crystal	space group	case	theory	remark	defect formation energy at the valence band maximum (q = +1) [eV]
monoclinic Sc3V3Ga4As2O23	C2/c	vanadium on the scandium site, optimal growth conditions for forming the defect	ML-r2SCAN with HSE06 band edges	further charges may be stable	-1.84
Sb8Se3S9	P-1	interstitial H, in the growth that favours it most	ML-r2SCAN+rVV10 with HSE06 band edges	further charges may be stable	-0.03
ZnS	P63mc	Cl on S's site, in the growth that favours it most	ML-r2SCAN with HSE06 band edges	further charges may be stable	-1.44
BiPO4	P21/m	Zr on Bi's site, in the growth that favours it most	ML-r2SCAN with HSE06 band edges	further charges may be stable	-1.75
tetragonal ordered GaAs0.5P0.5	P-4m2	hydrogen dopant on a phosphorus site, optimal growth conditions for forming the defect	ML-r2SCAN with HSE06 band edges	further charges may be stable	1.57
LaAsO4	P42/mnm	interstitial As, in the growth that favours it most	ML-r2SCAN with HSE06 band edges	further charges may be stable	0.79
orthorhombic ordered InAs0.75P0.25	Pmm2	oxygen dopant on an arsenic site, optimal growth conditions for forming the defect	ML-r2SCAN+rVV10 with HSE06 band edges	further charges may be stable	1.18
monoclinic bismuth gallium telluride BiGaTe	Cm	fluorine dopant on a tellurium site, optimal growth conditions for forming the defect	ML-r2SCAN+rVV10 with HSE06 band edges	further charges may be stable	0.89
rhombohedral sodium erbium sulfide NaErS2	R-3m	chlorine dopant on a sulfur site, optimal growth conditions for forming the defect	ML-r2SCAN with HSE06 band edges	further charges may be stable	-2.18
tetragonal gallium aluminum antimonide Ga2AlSb3	I-4m2	praseodymium dopant on an aluminum site, optimal growth conditions for forming the defect	ML-r2SCAN+rVV10 with HSE06 band edges	further charges may be stable	2.75
rhombohedral NiCO3	R-3	bromine dopant on an oxygen site, optimal growth conditions for forming the defect	ML-r2SCAN with HSE06 band edges	further charges may be stable	1.00
stannite Cu2BeSnS4	-	magnesium dopant on a copper site, optimal growth conditions for forming the defect	ML-r2SCAN with HSE06 band edges	further charges may be stable	0.07
cubic gallium arsenide GaAs	F-43m	arsenic self-interstitial, optimal growth conditions for forming the defect	ML-r2SCAN+rVV10 with HSE06 band edges	further charges may be stable	3.30
Na3MoN3	Pc	Ca on Na's site, in the growth that favours it most	ML-r2SCAN with HSE06 band edges	further charges may be stable	-1.59
tetragonal magnesium cadmium zinc selenide MgCd2ZnSe4	I-4	aluminum dopant on a zinc site, optimal growth conditions for forming the defect	ML-r2SCAN+rVV10 with HSE06 band edges	further charges may be stable	-1.68
monoclinic calcium tantalum oxide Ca2Ta2O7	C2/m	lanthanum dopant on a calcium site, optimal growth conditions for forming the defect	ML-r2SCAN with HSE06 band edges	further charges may be stable	-3.99
cubic Si11As4	F-43m	arsenic vacancy, optimal growth conditions for forming the defect	ML-r2SCAN with HSE06 band edges	further charges may be stable	2.74
orthorhombic indium tungsten oxide In2W2O9	Pbcn	tungsten vacancy, optimal growth conditions for forming the defect	ML-r2SCAN with HSE06 band edges	further charges may be stable	6.49
Ca3SiO	Imma	Co on Ca's site, in the growth that favours it most	ML-r2SCAN with HSE06 band edges	further charges may be stable	2.39
tetragonal Na5Pr4Si4O16Br	I-4	chlorine dopant on an oxygen site, optimal growth conditions for forming the defect	ML-r2SCAN with HSE06 band edges	further charges may be stable	-1.93
HfO2	Pca21	Nb on Hf's site, in the growth that favours it most	ML-r2SCAN with HSE06 band edges	further charges may be stable	-2.49
HfSnO4	Cmmm	interstitial H, in the growth that favours it most	ML-r2SCAN with HSE06 band edges	further charges may be stable	-1.92
orthorhombic Ca2Sn	-	fluorine dopant on a calcium site, optimal growth conditions for forming the defect	ML-r2SCAN with HSE06 band edges	further charges may be stable	1.84
monoclinic AlAsO4	C2/m	antimony dopant on an oxygen site, optimal growth conditions for forming the defect	ML-r2SCAN with HSE06 band edges	further charges may be stable	2.66